amorphous In22Te52S26 by ML-r2SCAN+rVV10 (remark: a learned potential made the glass) -> energy of formation -0.23 eV atom⁻¹